Predictions of a model fitted to DFT

According to ML-HSE06, La2Zr2O5Se2 in I4/mmm has an electronic contribution to the dielectric constant of 5.08. According to ML-r2SCAN+rVV10 with HSE06 band edges, Ni_Sn in Zn2Sn2As3P in C2 (at the chemical potential limit most favorable to the defect) (remark: further charges may be stable) has a ΔH_f (E_F = E_VBM + E_g/2) of 1.72 eV.